These calculated values have been blurred a little, so none is exact

{"compound": "monoclinic HfO2", "space_group": "P21/c", "system": "S on O's site next to Si on Hf's site", "method": "approximate HSE06", "remark": "the host may rearrange around S_O–Si_Hf(+8); S_O–Si_Hf(+8) may not be converged; S_O(+8) may not be converged; a level of S_O–Si_Hf may be missing", "reaction energy gain for S_O(+8) + Si_Hf(0) → S_O–Si_Hf(+8) [eV]": 3.2}
{"compound": "β-Ga2O3", "system": "Ca substituting for Ga paired with Hf in place of one Ga atom", "method": "approximate HSE06", "charge-neutral pair binding energy [eV]": 3.93}
{"compound": "w-AlN", "system": "complex of Ti in place of one Al atom and substitutional Y on the Al sublattice", "method": "approximate HSE06", "charge-neutral pair binding energy [eV]": -0.07}
{"compound": "anatase TiO2", "system": "nearest-neighbor pair of Nb on the Ti site and Mg in place of one Ti atom", "method": "approximate HSE06", "defect-pair binding energy for Mg_Ti(-2) + Nb_Ti(+1) → Mg_Ti–Nb_Ti(-1) [eV]": 0.01}
{"compound": "2H-MoS2", "space_group": "P63/mmc", "system": "C on S's site next to a vacancy of Mo", "method": "approximate HSE06", "remark": "C_S–v_Mo can rearrange into a lower defect", "binding energy for all-neutral constituents [eV]": 3.56}
{"compound": "wurtzite GaN", "system": "substitutional Be on the Ga site and Fe at a site normally held by Ga side by side", "method": "approximate HSE06", "defect-pair binding energy for Be_Ga(-1) + Fe_Ga(-1) → Be_Ga–Fe_Ga(-2) [eV]": -0.38}
{"compound": "monoclinic ZrO2", "system": "C in place of one O atom next to Si substituting for Zr", "method": "approximate HSE06", "neutral-state association energy [eV]": 1.49}
{"compound": "InGaZnO4", "space_group": "P2/m", "system": "complex of Li replacing a Zn atom and a Si atom occupying a Ga site, an ordered alloy", "method": "approximate HSE06", "stabilization energy of the pair in Li_Zn(-1) + Si_Ga(+1) → Li_Zn–Si_Ga(0) [eV]": 0.6}
{"compound": "zircon, ZrSiO4", "system": "N on the O sublattice next to substitutional N on the O site", "method": "approximate HSE06", "binding energy with the Fermi level at the host's own trapped electron's level [eV]": -0.46}
{"compound": "hexagonal La2O3", "space_group": "P-3m1", "system": "O interstitial and substitutional Hf on the La site side by side", "method": "approximate HSE06", "binding energy of the pair in charge state -1 [eV]": 0.99}
{"compound": "Hf0.5Zr0.5O2 in hafnia's polar orthorhombic form, with Hf and Zr in alternate (001) planes", "system": "Sr_Hf substitutional defect and the Mg_Hf substitutional defect on neighbouring sites", "method": "approximate HSE06", "remark": "the host may rearrange around Mg_Hf–Sr_Hf(+1); the host may rearrange around Mg_Hf(+1); a lower state of Mg_Hf(+1) may be missing", "association energy for Mg_Hf(+1) + Sr_Hf(0) → Mg_Hf–Sr_Hf(+1) [eV]": 1.32}
{"compound": "silicon", "system": "Se on Si's site next to Se on Si's site", "method": "approximate HSE06", "binding energy (positive if they attract) (Fermi level at mid-gap) [eV]": 1.52}